# Learned estimates of DFT results for real and hypothetical materials

We ran ML-r2SCAN+rVV10 on melt-quenched amorphous Si0.75H0.11Mo0.09O0.05 (2.172 g/cc) (remark: a learned potential made the glass) and found that its formation energy E_f is -0.02 eV atom⁻¹.
When amorphous Ge53Se35Te12 is calculated with ML-r2SCAN+rVV10 (remark: a learned potential made the glass), the formation energy E_f is -0.05 eV atom⁻¹.
When melt-quenched amorphous S0.55Te0.31Si0.14 is calculated with ML-r2SCAN+rVV10 (remark: a learned potential made the glass), the formation energy E_f is -0.20 eV atom⁻¹.
When amorphous Zr46Al41Hf13 oxide is calculated with ML-r2SCAN+rVV10 (remark: a learned potential made the glass), the formation energy E_f is -3.50 eV atom⁻¹.
When melt-quenched amorphous Sb0.89As0.11 is calculated with ML-r2SCAN+rVV10 (remark: a learned potential made the glass), the formation energy E_f is 0.11 eV atom⁻¹.
We ran ML-DFT-r2SCAN on a-Mo0.69B0.2Nb0.11 (remark: a learned potential made the glass) and found that its formation energy E_f is 0.09 eV atom⁻¹.
When amorphous Sn39In32Ga19Zn10 oxide is calculated with ML-r2SCAN+rVV10 (remark: a learned potential made the glass), the formation energy E_f is -1.79 eV atom⁻¹.
We ran ML-r2SCAN+rVV10 on melt-quenched amorphous In0.51Si0.49O1.75 (remark: a learned potential made the glass) and found that its formation energy E_f is -2.39 eV atom⁻¹.
We ran ML-r2SCAN+rVV10 on melt-quenched amorphous Al0.52Ta0.43Mg0.05O1.9 (remark: a learned potential made the glass) and found that its formation energy E_f is -3.11 eV atom⁻¹.
We ran ML-r2SCAN+rVV10 on melt-quenched amorphous La0.38Y0.26Ga0.25Ti0.11O1.56 (remark: a learned potential made the glass) and found that its formation energy E_f is -3.34 eV atom⁻¹.
When a-Co0.56Fe0.3B0.1Zr0.04 is calculated with ML-DFT-r2SCAN (remark: a learned potential made the glass), the formation energy E_f is 0.02 eV atom⁻¹.
We ran ML-r2SCAN+rVV10 on melt-quenched amorphous Ga0.53S0.32Sb0.15 (remark: a learned potential made the glass) and found that its formation energy E_f is -0.33 eV atom⁻¹.
We ran ML-r2SCAN+rVV10 on melt-quenched amorphous silicon aluminum zirconium boron oxynitride (Al/(Si+Al+Zr+B) = 0.21, Zr/(Si+Al+Zr+B) = 0.1, B/(Si+Al+Zr+B) = 0.09, N/(N+O) = 0.4) (remark: a learned potential made the glass) and found that its formation energy E_f is -2.21 eV atom⁻¹.
When melt-quenched amorphous Sn0.66Si0.34Ox is calculated with ML-r2SCAN+rVV10 (remark: a learned potential made the glass), the formation energy E_f is -2.10 eV atom⁻¹.
When a-Co0.75B0.13Zr0.12 is calculated with ML-DFT-r2SCAN (remark: a learned potential made the glass), the formation energy E_f is -0.03 eV atom⁻¹.
When a-Ta0.67Nb0.18Si0.15 is calculated with ML-DFT-r2SCAN (remark: a learned potential made the glass), the formation energy E_f is -0.06 eV atom⁻¹.
We ran ML-r2SCAN+rVV10 on amorphous Hf45Si39Ba16 oxide (remark: a learned potential made the glass) and found that its formation energy E_f is -3.39 eV atom⁻¹.
We ran ML-r2SCAN+rVV10 on melt-quenched amorphous La0.58Ta0.42O1.92 (remark: a learned potential made the glass) and found that its formation energy E_f is -3.51 eV atom⁻¹.
We ran ML-r2SCAN+rVV10 on melt-quenched amorphous Se0.53In0.29Te0.18 (remark: a learned potential made the glass) and found that its formation energy E_f is -0.38 eV atom⁻¹.
When melt-quenched amorphous Te0.63W0.2Sn0.1Hf0.07O2.2 is calculated with ML-r2SCAN+rVV10 (remark: a learned potential made the glass), the formation energy E_f is -1.62 eV atom⁻¹.
When melt-quenched amorphous Ge0.46S0.25Se0.23Si0.06 is calculated with ML-r2SCAN+rVV10 (remark: a learned potential made the glass), the formation energy E_f is -0.17 eV atom⁻¹.
When melt-quenched amorphous zirconium aluminum oxynitride (Al/(Zr+Al) = 0.41, N/(N+O) = 0.44) is calculated with ML-r2SCAN+rVV10 (remark: a learned potential made the glass), the formation energy E_f is -2.56 eV atom⁻¹.
When melt-quenched amorphous silicon calcium oxynitride (Ca/(Si+Ca) = 0.07, N/(N+O) = 0.28) is calculated with ML-r2SCAN+rVV10 (remark: a learned potential made the glass), the formation energy E_f is -2.38 eV atom⁻¹.
We ran ML-r2SCAN+rVV10 on melt-quenched amorphous C0.47Mo0.39H0.14 (2.109 g/cc) (remark: a learned potential made the glass) and found that its formation energy E_f is 0.33 eV atom⁻¹.